Surrogate-model predictions for real and hypothetical materials (not simulated directly).

* Be2La2O5/single-layer MoS2: ML-r2SCAN with hybrid band edges (remark: a learned potential made the glass; this method failed a lab check) ΔEc (Be2La2O5 minus MoS2) 3.78 eV
* a-Si0.42Al0.3Y0.28O1.14N0.38: ML-HSE06 (remark: a learned potential made the glass) estimated gap with tail states 4.49 eV
* La12MgGe4Pd4Ru in P4/nmm, #129, (001)-oriented surface: ML-r2SCAN surface formation energy 0.65 J/m^2
* Os(0001) in contact with β-gallia-structured Ga2O3(100): ML-r2SCAN+rVV10 with HSE06 band edges n-type Schottky barrier height 0.62 eV